# Predictions of a model fitted to DFT for real and hypothetical materials (not calculations)

[ML-r²SCAN+U] Cr2Fe2SiGeO12 (space group P42nm) (remark: without LO-TO splitting): highest phonon wavenumber at q = 0 (without LO–TO splitting) = 832 cm^-1